Machine-learning estimates for materials that may not exist (not calculations).

Task: estimate the ML-r²SCAN+rVV10 with HSE06 band edges result for CuAu (101) deposited on sodium chloride (110).
Answer: φBn 3.0 eV

Task: estimate the ML-r²SCAN result for W3NaRbO10 (Pnma).
Answer: conduction-band effective mass 1.2 m_e

Q: What does ML-PBEsol + spin-orbit coupling give for TlSr2 (I4/mcm)?
A: The bulk resistivity at room temperature is 67 micro-ohm cm.

Task: estimate the ML-r²SCAN+rVV10 result for Sr7SiHg3P8 (I4/mmm) (at a temperature of 300 K).
Answer: lattice thermal conductivity κl in the absence of isotopic disorder 1.4 W/(m K)

Task: estimate the ML-HSE06 + spin-orbit coupling result for an AlP0.9375As0.0625/In0.125Ga0.875As0.4375P0.5625 heterostructure, (001) orientation, at the in-plane lattice constant of AlP (remark: this method failed a lab check).
Answer: ΔEc (In0.125Ga0.875As0.4375P0.5625 relative to AlAs0.0625P0.9375) 0.6 eV

Task: estimate the ML-r²SCAN result for fluorine in molybdenum at 700 K.
Answer: Gibbs energy of GB segregation -2.7 eV

Task: estimate the ML-r²SCAN+rVV10 result for orthorhombic calcium chloride (110)/titanium dioxide (100) (P4_2/mnm) (remark: this method failed a lab check).
Answer: work of separation 0.6 J m-2

Q: What does ML-r²SCAN+rVV10 give for the (1-10) face of C14H17N3O4S (P-1)?
A: The surface formation energy is 0.1 J m-2.

Q: What does ML-r²SCAN give for Ba18Bi11O48P (P1)?
A: The orientation-averaged linear expansion coefficient α(300 K) is 13 ×10⁻⁶ K⁻¹.

Q: What does ML-r²SCAN+rVV10 give for Mg9SiSb2N2 (P-3m1)?
A: The shear modulus μ is 49 GPa.

Task: estimate the ML-r²SCAN result for a neutral Al-site vacancy (V_Al) in Al5Dy10Te3Se2 (P6_3/mmc) (Al-rich).
Answer: formation enthalpy 2.1 eV

Task: estimate the ML-r²SCAN+U result for the (112) surface of K3Mn2F7 (I4/mmm) (from the bulk band edges).
Answer: ionization potential 4.5 eV